# Machine-learning estimates for possibly hypothetical materials (not calculations)

Within ML-r²SCAN, cubic Sr₂Au₆Si (Fm3̄m, no. 225) is found to have a formation energy per atom of -0.57 eV/atom.
Within ML-HSE06, a-As₀.₃₁Te₀.₃Si₀.₁₉Sb₀.₁₁S₀.₀₉ (remark: a learned potential made the glass) is found to have a predicted gap without tail states of 1.66 eV.
Within ML-r²SCAN, K2Zn2PdO4 (Pbam) is found to have a static relative permittivity of 8.7.
orthorhombic DyTc₂B₆ (Cmmm, no. 65) was studied in ML-r²SCAN, where its K0 equals 254 GPa.
Within ML-r2SCANh, tetragonal PtO₂ (P4₂/mnm, no. 136) is found to have an electronic dielectric constant of 9.5.
the a-SiO₂/La₃Ru interface was studied in ML-r²SCAN (remark: a learned potential made the glass), where its unrelaxed interfacial separation energy per unit area equals 2.50 J/m².
A Te antisite on the Li site in orthorhombic Li₂TeO₂ (Immm, no. 71) was studied in ML-HSE06 (remark: further charges may be stable), where its (0/1−) CTL above the VBM equals 1.78 eV.
triclinic Mg₃Be₄Zn₃Te₁₀ (P1, no. 1) was studied in ML-r²SCAN, where its ε_elec from r2SCAN equals 6.56.
triclinic C₈H₁₂SbCu₂I₅N₄ (P1̄, no. 2) was studied in ML-HSE06, where its predicted energy band gap equals 2.39 eV.
Within ML-r2SCAN+rVV10, cubic RbKO (P2₁3, no. 198) is found to have a predicted energy band gap of 2.18 eV.
rhombohedral Pu₆LaAs₂Se₃ (R3̄m, no. 166) was studied in ML-r²SCAN, where its plasma frequency ωp equals 1.24 eV.
monoclinic NiOsSb₄(1 0 0) (P2₁, no. 4) was studied in an ML model of the study of adsorption in HSE06+D4 (starting from r2SCAN's structures), where its O adsorption energy (HSE06+D4) equals 1.06 eV.
In₄Sn₃O₁₂ (001) [P1̄] covered by Al (111) [Fm3̄m] was studied in ML-r2SCAN+rVV10 with HSE06 band edges (remark: this method failed a lab check), where its Schottky barrier height for electrons equals -0.61 eV.
A Sb dopant on a Te site in monoclinic Ag₂InAlTe₄ (Pc, no. 7) (under the most favorable growth conditions for the defect) was studied in ML-r2SCAN with HSE06 band edges (remark: further charges may be stable), where its defect formation energy E^f for a mid-gap Fermi level equals 0.76 eV.
Within ML-r²SCAN, cubic Al₃B₂ (Pn3̄m, no. 224) is found to have a formation energy per atom of 0.14 eV/atom.
Within ML-r²SCAN, tetragonal Te₂Ag₁₁Al₇ (P4/mmm, no. 123) is found to have a resistivity ρ at 300 K of 21.8 uOhm cm.
Within ML-r²SCAN, the Ge–Mg exchange defect in orthorhombic Mg₂Ga₆Ge (Immm, no. 71) (charge: 0) is found to have a site-exchange energy for two neighboring atoms of 0.90 eV.
Within ML-r2SCAN+rVV10, a-In₀.₈₉Al₀.₀₆W₀.₀₅Ox (remark: a learned potential made the glass) is found to have a density (d) of 6.77 g/cm^3.
Within ML-r²SCAN, monoclinic CoNbO₄ (C2/c, no. 15) is found to have a static relative permittivity of 23.6.
Within ML-r2SCAN+rVV10 with HSE06 band edges, the Pt (001)–Ca-terminated CaTiO₃ (010) interface is found to have a Schottky barrier height for electrons of 1.53 eV.
β-Al0.5Ga1.5O3/β-Al1.25In0.25Ga0.5O3 on β-AlIn0.25Ga0.75O3(−201) was studied in an ML model of a dielectric-dependent hybrid + SOC (remark: this method failed a lab check), where its electron barrier from β-Al₀.₅Ga₁.₅O₃ into β-Al₁.₂₅In₀.₂₅Ga₀.₅O₃ equals 0.45 eV.
KCr3O3 (P63/m) was studied in ML-r²SCAN, where its effective mass of electrons equals 1.43 m_e.
Within ML-r²SCAN, Fe3As (Pm-3m) is found to have a plasma frequency ωp of 5.00 eV.
Ti3Pt5 on AlGaAs2(001) was studied in ML-r²SCAN, where its interfacial energy equals 0.91 J/m².
Within ML-r²SCAN, orthorhombic ZrZnP₂ (Pmmn, no. 59) is found to have a shear elastic modulus of 61 GPa.
Within ML-r2SCAN+rVV10, monolayer GaSe on Hf(0001) is found to have an unrelaxed separation energy per unit area of 4.26 J/m².
Within ML-r2SCAN+rVV10, P63/mmc TiSe(10-10) on I-42d AgGaS2(103) (remark: this method failed a lab check) is found to have an interface separation energy of 1.11 J/m².
A neutral O vacancy in Ba3Ru2O9 (Pmm2) (O-rich) was studied in ML-r²SCAN, where its ΔEf equals 0.84 eV.
monoclinic Ba₂CePaS₆(0 1 0) (P2₁/c, no. 14) was studied in ML-r2SCAN+rVV10, where its ionization potential (IP) equals 4.09 eV.
orthorhombic K₃SbTeS₃(1 1 0) (Cmc2₁, no. 36) was studied in ML-r²SCAN, where its surface formation energy equals 0.21 J/m².
Within ML-HSE06 + SOC, GaAsSb (37.5% Sb)/GaAsSb (12.5% Sb) on InSb(001) (remark: this method failed a lab check) is found to have a hole barrier from GaAs₀.₆₂₅Sb₀.₃₇₅ into GaAs₀.₈₇₅Sb₀.₁₂₅ of 0.03 eV.
Al₀.₈₇₅Ga₀.₁₂₅P₀.₆₈₇₅Sb₀.₃₁₂₅/Si₀.₇₈₁₂₅Ge₀.₁₈₇₅Sn₀.₀₃₁₂₅ on GaP(001) was studied in ML-HSE06 + SOC (remark: this method failed a lab check), where its hole barrier from Al₀.₈₇₅Ga₀.₁₂₅P₀.₆₈₇₅Sb₀.₃₁₂₅ into Si₀.₇₈₁₂₅Ge₀.₁₈₇₅Sn₀.₀₃₁₂₅ equals 0.04 eV.